Estimates, from a fitted model

# ML-estimated band gap [electron volts]; ML-estimated formation enthalpy [eV/atom]; ML-estimated bulk modulus B [GPa]; ML-estimated high-frequency dielectric constant; ML-estimated melting temperature [K]
CdSiC2: 2.1, 0.30, 122, 7.3, 1445
Li2Zn(SnSe3)2: 1.9, -0.77, 29.2, 6.2, 988
LiEuGeS4: 1.9, -1.32, 40.5, 5.9, 1148
Hf0.9Si0.1O2: 6.0, -3.78, 223, 4.2, 2393
Ga1.96Sm0.04S3: 3.0, -1.05, 46.3, 5.4, 1379
La2V3N7: 1.1, -1.22, 134, 10, 1761
CeSi3Ag6Te2Se9: 1.3, -0.54, 40.1, 8, 1060
Ni0.31Cu0.69Fe2S4: 0.24, -0.53, 90, 14, 1201
Cu0.75Ag0.2Ga0.08In0.92Te2: 1.0, -0.32, 41.4, 10, 1010
K3PdF5: 3.3, -2.55, 33.4, 2.1, 957
HfEuS3: 1.2, -2.09, 73, 8, 1842
P2PbO7: 3.3, -2.01, 55, 3.0, 1150
Pb2.4Sn0.6P2Se8: 1.6, -0.34, 30.0, 9, 923
Zn0.95Mn0.05Te: 2.3, -0.58, 49.5, 7.4, 1397
V2La2BrO9: 3.4, -2.85, 88, 4.1, 1596
K2SrSnS4: 3.2, -1.43, 24.1, 4.2, 1268
Ag0.01Tl1.99Te: 0.31, -0.25, 23.7, 20, 769
BaCu1.56Tl0.44Se2: 1.3, -1.01, 46.5, 9, 1271
CsAgZrSe3: 1.1, -1.24, 32.1, 7.6, 1270
Sr2Mg0.04Ni0.96WO6: 3.2, -2.64, 154, 4.3, 2193
Sr0.05Ba0.95SeO4 (P2_1/c): 5.1, -1.98, 48.7, 2.9, 1177
LiGa0.8Bi0.2O2: 3.7, -2.11, 91, 3.5, 1391
Sn2SbI3N2: 1.4, -0.14, 26.8, 8, 747
CsRb(PS4)2: 3.0, -0.71, 12.3, 3.9, 729